Properties predicted by machine learning for known or invented materials (not calculations):

With ML-r²SCAN+rVV10, we obtain for CuAl₂ (101) [I4/mcm]/Ni₃B (010) [Pnma] a contact potential of -0.1 eV.
With ML-r²SCAN+rVV10, we obtain for P63/mmc Nb2AlC(0001) on P213 CoSi(100) a contact potential of 0.2 eV.